Properties predicted by machine learning for possibly hypothetical materials.

Calculations on In0.5Ga0.5As/GaAs on Cd0.0625Mg0.9375Se(110) with ML-HSE06 + SOC (remark: this method failed a lab check) yield a valence-band offset (In<sub>0.5</sub>Ga<sub>0.5</sub>As minus GaAs) of -0.09 eV. With ML-HSE06 + SOC, we obtain for In0.125Al0.875As0.375P0.625/Zn0.4375Mg0.5625S on Al0.6875Ga0.3125P(110) (remark: this method failed a lab check) a valence-band offset (In<sub>0.125</sub>Al<sub>0.875</sub>As<sub>0.375</sub>P<sub>0.625</sub> minus Zn<sub>0.4375</sub>Mg<sub>0.5625</sub>S) of 1.67 eV. With ML-HSE06 + SOC, we obtain for InAs/In0.8125Ga0.1875As on InP(001) (remark: this method failed a lab check) a valence-band offset (InAs minus In<sub>0.8125</sub>Ga<sub>0.1875</sub>As) of 0.06 eV. Calculations on the ZnS<sub>0.0625</sub>Se<sub>0.875</sub>Te<sub>0.0625</sub>–AlP heterointerface, coherently strained to (001)-oriented GaAs with ML-HSE06 + SOC (remark: this method failed a lab check) yield a valence-band offset (ZnS<sub>0.0625</sub>Se<sub>0.875</sub>Te<sub>0.0625</sub> minus AlP) of 0.05 eV. With ML-HSE06 + SOC, we obtain for the Ga<sub>0.3125</sub>In<sub>0.6875</sub>As–Ga<sub>0.0625</sub>Al<sub>0.9375</sub>Sb heterointerface, coherently strained to (001)-oriented In<sub>0.6875</sub>Ga<sub>0.3125</sub>As (remark: this method failed a lab check) a valence-band offset (In<sub>0.6875</sub>Ga<sub>0.3125</sub>As minus Al<sub>0.9375</sub>Ga<sub>0.0625</sub>Sb) of -0.40 eV. With ML-HSE06 + SOC, we obtain for the GaSb–In<sub>0.1875</sub>Ga<sub>0.8125</sub>As<sub>0.3125</sub>P<sub>0.6875</sub> heterointerface, coherently strained to (001)-oriented In<sub>0.5</sub>Al<sub>0.5</sub>As (remark: this method failed a lab check) a valence-band offset (GaSb minus In<sub>0.1875</sub>Ga<sub>0.8125</sub>As<sub>0.3125</sub>P<sub>0.6875</sub>) of 0.88 eV. Calculations on the In<sub>0.25</sub>Ga<sub>0.75</sub>As<sub>0.3125</sub>Sb<sub>0.6875</sub>–In<sub>0.625</sub>Al<sub>0.375</sub>As<sub>0.5</sub>Sb<sub>0.5</sub> heterointerface, coherently strained to (001)-oriented InP with ML-HSE06 + SOC (remark: this method failed a lab check) yield a valence-band offset (In<sub>0.25</sub>Ga<sub>0.75</sub>As<sub>0.3125</sub>Sb<sub>0.6875</sub> minus In<sub>0.625</sub>Al<sub>0.375</sub>As<sub>0.5</sub>Sb<sub>0.5</sub>) of 0.25 eV. With ML-HSE06 + SOC, we obtain for the AlSb<sub>0.6875</sub>As<sub>0.3125</sub>–Ga<sub>0.25</sub>In<sub>0.75</sub>P heterointerface, coherently strained to (110)-oriented GaSb (remark: this method failed a lab check) a valence-band offset (AlAs<sub>0.3125</sub>Sb<sub>0.6875</sub> minus In<sub>0.75</sub>Ga<sub>0.25</sub>P) of 0.27 eV. With ML-HSE06 + SOC, we obtain for the In<sub>0.5</sub>Al<sub>0.1875</sub>Ga<sub>0.3125</sub>As–InP<sub>0.6875</sub>As<sub>0.3125</sub> heterointerface, coherently strained to (001)-oriented In<sub>0.5</sub>Al<sub>0.5</sub>P (remark: this method failed a lab check) a valence-band offset (In<sub>0.5</sub>Al<sub>0.1875</sub>Ga<sub>0.3125</sub>As minus InAs<sub>0.3125</sub>P<sub>0.6875</sub>) of 0.13 eV. With ML-HSE06 + SOC, we obtain for the Al<sub>0.1875</sub>In<sub>0.8125</sub>Sb–InP heterointerface, coherently strained to (001)-oriented InAs (remark: this method failed a lab check) a valence-band offset (In<sub>0.8125</sub>Al<sub>0.1875</sub>Sb minus InP) of 1.05 eV. With ML-HSE06 + SOC, we obtain for ZnS0.3125Te0.6875/In0.625Al0.125Ga0.25As on GaSb(001) (remark: this method failed a lab check) a valence-band offset (ZnS<sub>0.3125</sub>Te<sub>0.6875</sub> minus In<sub>0.625</sub>Al<sub>0.125</sub>Ga<sub>0.25</sub>As) of -0.19 eV. With ML-HSE06 + SOC, we obtain for the GaP–Ga<sub>0.5625</sub>Al<sub>0.4375</sub>As heterointerface, coherently strained to (001)-oriented GaAs (remark: this method failed a lab check) a valence-band offset (GaP minus Al<sub>0.4375</sub>Ga<sub>0.5625</sub>As) of -0.03 eV. Calculations on the In<sub>0.5</sub>Al<sub>0.5</sub>As<sub>0.4375</sub>Sb<sub>0.5625</sub>–InP<sub>0.1875</sub>As<sub>0.8125</sub> heterointerface, coherently strained to (001)-oriented In<sub>0.625</sub>Al<sub>0.375</sub>As with ML-HSE06 + SOC (remark: this method failed a lab check) yield a valence-band offset (In<sub>0.5</sub>Al<sub>0.5</sub>As<sub>0.4375</sub>Sb<sub>0.5625</sub> minus InAs<sub>0.8125</sub>P<sub>0.1875</sub>) of 0.37 eV. Calculations on In0.5Ga0.5As/Al0.125Ga0.875As on Al0.4375Ga0.5625As(001) with ML-HSE06 + SOC (remark: this method failed a lab check) yield a valence-band offset (In<sub>0.5</sub>Ga<sub>0.5</sub>As minus Al<sub>0.125</sub>Ga<sub>0.875</sub>As) of 0.26 eV. Calculations on the Ga<sub>0.6875</sub>In<sub>0.3125</sub>P–Ga<sub>0.4375</sub>Al<sub>0.5625</sub>As heterointerface, coherently strained to (001)-oriented GaAs with ML-HSE06 + SOC (remark: this method failed a lab check) yield a valence-band offset (In<sub>0.3125</sub>Ga<sub>0.6875</sub>P minus Al<sub>0.5625</sub>Ga<sub>0.4375</sub>As) of -0.09 eV. Calculations on the Ga<sub>0.1875</sub>In<sub>0.8125</sub>As–AlP<sub>0.3125</sub>As<sub>0.6875</sub> heterointerface, coherently strained to (001)-oriented GaAs with ML-HSE06 + SOC (remark: this method failed a lab check) yield a valence-band offset (In<sub>0.8125</sub>Ga<sub>0.1875</sub>As minus AlAs<sub>0.6875</sub>P<sub>0.3125</sub>) of 0.93 eV. Calculations on the Zn<sub>0.6875</sub>Mg<sub>0.3125</sub>S<sub>0.125</sub>Se<sub>0.875</sub>–Ga<sub>0.6875</sub>Al<sub>0.3125</sub>As heterointerface, coherently strained to (110)-oriented ZnSe with ML-HSE06 + SOC (remark: this method failed a lab check) yield a valence-band offset (Zn<sub>0.6875</sub>Mg<sub>0.3125</sub>S<sub>0.125</sub>Se<sub>0.875</sub> minus Al<sub>0.3125</sub>Ga<sub>0.6875</sub>As) of -1.16 eV. Calculations on the Ga<sub>0.125</sub>Al<sub>0.875</sub>As–In<sub>0.3125</sub>Al<sub>0.3125</sub>Ga<sub>0.375</sub>As heterointerface, coherently strained to (001)-oriented GaAs with ML-HSE06 + SOC (remark: this method failed a lab check) yield a valence-band offset (Al<sub>0.875</sub>Ga<sub>0.125</sub>As minus In<sub>0.3125</sub>Al<sub>0.3125</sub>Ga<sub>0.375</sub>As) of -0.45 eV. Calculations on In0.1875Al0.8125Sb/In0.875Al0.0625Ga0.0625As on In0.125Al0.875Sb(001) with ML-HSE06 + SOC (remark: this method failed a lab check) yield a valence-band offset (In<sub>0.1875</sub>Al<sub>0.8125</sub>Sb minus In<sub>0.875</sub>Al<sub>0.0625</sub>Ga<sub>0.0625</sub>As) of 0.13 eV. With ML-HSE06 + SOC, we obtain for the GaAs<sub>0.4375</sub>P<sub>0.5625</sub>–CdS heterointerface, coherently strained to (001)-oriented InP (remark: this method failed a lab check) a valence-band offset (GaP<sub>0.5625</sub>As<sub>0.4375</sub> minus CdS) of 1.36 eV. Calculations on the Ge<sub>0.9375</sub>Si<sub>0.0625</sub>–Si heterointerface, coherently strained to (001)-oriented InP with ML-HSE06 + SOC (remark: this method failed a lab check) yield a valence-band offset (Si<sub>0.0625</sub>Ge<sub>0.9375</sub> minus Si) of 0.52 eV. With ML-HSE06 + SOC, we obtain for GaAs0.375Sb0.625/CdSe on GaAs(110) (remark: this method failed a lab check) a valence-band offset (GaAs<sub>0.375</sub>Sb<sub>0.625</sub> minus CdSe) of 1.30 eV. Calculations on the AlP<sub>0.3125</sub>As<sub>0.6875</sub>–InAs heterointerface, coherently strained to (001)-oriented GaAs with ML-HSE06 + SOC (remark: this method failed a lab check) yield a valence-band offset (AlAs<sub>0.6875</sub>P<sub>0.3125</sub> minus InAs) of -0.98 eV. Calculations on the Ga<sub>0.5625</sub>Al<sub>0.4375</sub>Sb–Al<sub>0.4375</sub>In<sub>0.5625</sub>Sb heterointerface, coherently strained to (001)-oriented AlP with ML-HSE06 + SOC (remark: this method failed a lab check) yield a valence-band offset (Al<sub>0.4375</sub>Ga<sub>0.5625</sub>Sb minus In<sub>0.5625</sub>Al<sub>0.4375</sub>Sb) of -0.12 eV.